Estimates for ideal, clean interfaces

At the surrogate r²SCAN+rVV10 level, a monoclinic ZrSe$_3$(001)/cubic NaI(110) junction shows a work of separation of 0.24 J/m².
According to surrogate r²SCAN+rVV10, Pm-3m HfIr3(110) on P6/mmm YSi2(10-11) has a work of separation of 4.36 J/m².
At the surrogate r²SCAN+rVV10 level, C2/m Pt3Si(10-1) on Fd-3m MgAl2O4(110) (remark: this method failed a lab check: work of separation) shows a work of separation of 1.59 J/m².
At the surrogate r²SCAN+rVV10 level, a hexagonal Co(0001)/tetragonal BaMoO$_4$(101) junction (remark: this method failed a lab check: work of separation) shows a work of separation of 0.6 J/m².
According to surrogate r²SCAN+rVV10, a cubic LaSb(100)/tetragonal BaZrN$_2$(001) junction (remark: this method failed a lab check: work of separation) has a work of separation of 0.61 J/m².
According to surrogate r²SCAN+rVV10, a cubic Co(100)/tetragonal Hf$_3$Si$_2$(111) junction has a work of separation of 4.09 J/m².
According to surrogate r²SCAN+rVV10, a tetragonal PtS(112)/cubic C(100) junction has a work of separation of 2.23 J/m².
At the surrogate r²SCAN+rVV10 level, a trigonal SiTe$_2$(01$\bar{1}$1)/rhombohedral KLaO$_2$(10$\bar{1}$4) junction (remark: this method failed a lab check: work of separation) shows a work of separation of 0.42 J/m².
At the surrogate r²SCAN+rVV10 level, a hexagonal AlN(11$\bar{2}$0)/orthorhombic LaBO$_3$(101) junction shows a work of separation of 1.44 J/m².
At the surrogate r²SCAN+rVV10 level, Pnnm CuSe2(010) on I-42d AgGaSe2(101) (remark: this method failed a lab check: work of separation) shows a work of separation of 0.35 J/m².
At the surrogate r²SCAN+rVV10 level, the La(001)/anti-rutile-structured Ti$_2$N(110) interface (remark: this method has passed no lab check, and failed one on pairs that react) shows a work of separation of 2.47 J/m².
According to surrogate r²SCAN+rVV10, a hexagonal GaN(11$\bar{2}$0)/tetragonal CaHCl(001) junction has a work of separation of 0.92 J/m².